Properties predicted by machine learning for known or invented materials

Calculations on SrCaCuScO<sub>3</sub>S [P4/nmm] with ML-r2SCAN yield an estimated band gap of 2.19 eV.

With ML-r2SCAN, we obtain for KAsH<sub>2</sub> [Pmmn] an estimated band gap of 2.07 eV.

With ML-r2SCAN, we obtain for Mn<sub>2</sub>NbB<sub>2</sub>Ru<sub>11</sub>Rh<sub>2</sub> [P4/mbm] an estimated band gap of 0.00 eV.

With ML-r2SCAN+rVV10, we obtain for HfSb<sub>3</sub> [Fm-3m] an estimated band gap of 0.00 eV.

With ML-r2SCAN, we obtain for Sr<sub>2</sub>Pd<sub>4</sub>ZnSb<sub>3</sub> [P-4m2] an estimated band gap of 0.00 eV.

With ML-r2SCAN+U, we obtain for Zr<sub>3</sub>SiO<sub>8</sub> [P3m1] an estimated band gap of 4.33 eV.

With ML-r2SCAN, we obtain for CsNb<sub>12</sub>C<sub>6</sub>O<sub>6</sub> [P-31m] an estimated band gap of 0.00 eV.

With ML-r2SCAN+U, we obtain for Sc2VCr3Fe2O17 [Ibam] an estimated band gap of 0.86 eV.

With ML-r2SCAN, we obtain for Sc4MnZn [Cmmm] an estimated band gap of 0.00 eV.

With ML-r2SCAN, we obtain for BaGaO [P4/nmm] an estimated band gap of 0.00 eV.

Calculations on Ge<sub>3</sub>Se<sub>4</sub> [P-3] with ML-r2SCAN+rVV10 yield an estimated band gap of 0.60 eV.

Calculations on Sb3AsSe6 [P1] with ML-r2SCAN+rVV10 yield an estimated band gap of 0.81 eV.